## Al5CrIr5RuW2 in F-43m, no. 216
ML-r2SCAN results
net moment: 0.02 μB/atom

## La4Ag3Au in Pmm2
ML-r2SCAN results
states at Fermi level with spin-orbit coupling: 0.8 per eV per atom

## RbLiBi2Mo4O16 in C2/c
ML-r2SCAN results
lead of parallel spins over the best other order: -1 meV per magnetic atom

## PtAs2O7 in P21/c
ML-r2SCAN results
vibrational free energy (600 K): -24 meV/atom

## Ba5As4 in Cmce
ML-r²SCAN+rVV10 results
vibrational free energy (298 K): -65 meV/atom

## ErZr2CoCu2Al3 in Amm2, no. 38
ML-r2SCAN results
states at the Fermi level: 0.7 per eV per atom

## Bi3Cd2Nb3O14 in R-3m
ML-r²SCAN+SOC results
conduction spin splitting: 0 meV

## CoInO3 in P63/mmc, no. 194
ML-HSE06 results
reflectance below the gap: 0.15

## TiPtPd in Cm
ML-r2SCAN results
resistivity times mean free path: 15 ×10⁻¹⁶ Ω m²

## MgV5Ag3 in I4/mmm, no. 139
ML-r2SCAN results
width of hyperbolic range: 0.00 eV

## LiBaSb in P-62m, no. 189
ML-r²SCAN+rVV10 results
electron mass (in the ab plane): 0.6 m_e

## Na2PdF6 in P42/mnm, no. 136, T = 300 K
ML-r2SCAN results
lattice thermal conductivity in 100 nm grains: 1.8 W/(m K)

## Ba4ZnFeAgRh in P-42m, no. 111
ML-r²SCAN+rVV10 results
magnetisation: 0.01 T

## Zr2N2Po in P21/m
ML-r²SCAN+rVV10 and r²SCAN results
electron polaron mass: 0.8 m_e

## BaSrMgP2 in Cmc21, no. 36
ML-r²SCAN and r²SCAN+rVV10 results
reflectance below the gap: 0.21

## Ta2Sb in Pmma, no. 51
ML-r2SCAN results
bulk over shear modulus: 2.0